Surrogate-model predictions

compound	space group	system	method	remark	result
Hf0.5Zr0.5O2 in hafnia's polar orthorhombic form, with Hf and Zr in alternate (001) planes	-	Cd on the Hf sublattice and the C_Zr substitutional defect side by side	ML-HSE06	shallow levels aren't counted	E(+2/+1) − E_VBM 0.83 eV
wurtzite GaN	P63mc	nearest-neighbor pair of interstitial N and a Mn atom at an interstitial site	ML-HSE06	shallow levels aren't counted	transition level above valence band (+3/+2) 0.51 eV
C	Fd-3m	nitrogen atom at an interstitial site beside a Bi_C substitution	estimated HSE06	shallow levels aren't counted	+2/+1 level relative to the VBM 0.57 eV
wurtzite AlN	-	Lu at a site normally held by Al and the Al monovacancy on neighbouring sites	ML-estimated HSE06	shallow levels aren't counted	E(-2/-3) − E_VBM 2.84 eV